# ML estimates

## amorphous Si63B37 oxynitride with 60% N
ML-r²SCAN results
remark: a learned potential made the glass
static dielectric constant: 5.79

## a-Te0.42In0.32Ge0.26O1.84
ML-r²SCAN results
remark: a learned potential made the glass
static dielectric constant: 14.3

## non-crystalline zirconium niobium oxide (Nb/(Zr+Nb) = 0.48)
ML-r²SCAN results
remark: a learned potential made the glass
static dielectric constant: 23.4

## a-Ba0.4Ta0.34Zr0.26O1.77
ML-r²SCAN results
remark: a learned potential made the glass
static dielectric constant: 15.9

## amorphous Al40Hf32Si28 oxide
ML-r²SCAN results
remark: a learned potential made the glass
static dielectric constant: 9.6

## a-Pb0.42B0.42Y0.16O1.29
ML-r²SCAN results
remark: a learned potential made the glass
static dielectric constant: 15.0

## amorphous Sn43Ga22Fe19In16 oxide
ML-r²SCAN results
remark: a learned potential made the glass
static dielectric constant: 14.3

## a-S44Se20Si36
ML-r²SCAN results
remark: a learned potential made the glass
static dielectric constant: 5.11

## a-Si0.54Y0.27B0.19O1.77
ML-r²SCAN results
remark: a learned potential made the glass
static dielectric constant: 7.23

## a-Si0.72Al0.28OxNy (N/(N+O) = 0.25)
ML-r²SCAN results
remark: a learned potential made the glass
static dielectric constant: 6.03

## amorphous Si73Mg19W8 oxide
ML-r²SCAN results
remark: a learned potential made the glass
static dielectric constant: 5.20

## a-Mg0.55Sc0.45O1.225
ML-r²SCAN results
remark: a learned potential made the glass
static dielectric constant: 15.0

## a-Ga0.59In0.31Sn0.1O1.55
ML-r²SCAN results
remark: a learned potential made the glass
static dielectric constant: 13.4

## amorphous Si73La22B5 oxynitride with 23% N
ML-r²SCAN results
remark: a learned potential made the glass
static dielectric constant: 9.3

## a-Al0.84Nb0.12Zr0.04O1.64
ML-r²SCAN results
remark: a learned potential made the glass
static dielectric constant: 10.9

## amorphous Si49Sr42Al9 oxide
ML-r²SCAN results
remark: a learned potential made the glass
static dielectric constant: 8.6

## a-Hf0.46Zr0.3In0.24O1.88
ML-r²SCAN results
remark: a learned potential made the glass
static dielectric constant: 19.9

## amorphous In79Si16Ge5 oxide
ML-r²SCAN results
remark: a learned potential made the glass
static dielectric constant: 13.8

## a-Zr0.83Na0.17O1.745
ML-r²SCAN results
remark: a learned potential made the glass
static dielectric constant: 21.4

## amorphous Mg55N21C24 at 2.881 g/cm³
ML-r²SCAN results
remark: a learned potential made the glass
static dielectric constant: 13.8

## a-Al0.66Si0.28Ca0.06O1.61
ML-r²SCAN results
remark: a learned potential made the glass
static dielectric constant: 7.27

## a-Sn0.46Zn0.27Ge0.14Ga0.13O1.665
ML-r²SCAN results
remark: a learned potential made the glass
static dielectric constant: 13.4

## a-As41In18S41
ML-r²SCAN results
remark: a learned potential made the glass
static dielectric constant: 15.6

## a-Ge0.6La0.25Ti0.15O1.875
ML-r²SCAN results
remark: a learned potential made the glass
static dielectric constant: 13.3

## a-Ti0.69Nb0.16Ge0.15O2.08
ML-r²SCAN results
remark: a learned potential made the glass
static dielectric constant: 23.7

## amorphous As33Sb11Se56
ML-r²SCAN results
remark: a learned potential made the glass
static dielectric constant: 14.5

## non-crystalline silicon gallium oxide (Ga/(Si+Ga) = 0.09)
ML-r²SCAN results
remark: a learned potential made the glass
static dielectric constant: 4.08

## a-Ti0.47Hf0.31La0.22O1.89
ML-r²SCAN results
remark: a learned potential made the glass
static dielectric constant: 24.2

## amorphous Se86Al14 oxide
ML-r²SCAN results
remark: a learned potential made the glass
static dielectric constant: 8.5

## amorphous N51H15B21Si13 at 1.950 g/cm³
ML-r²SCAN results
remark: a learned potential made the glass
static dielectric constant: 5.12

## a-In0.74Si0.19Zn0.07O1.56
ML-r²SCAN results
remark: a learned potential made the glass
static dielectric constant: 13.6

## a-La0.63Si0.37O1.685
ML-r²SCAN results
remark: a learned potential made the glass
static dielectric constant: 17.3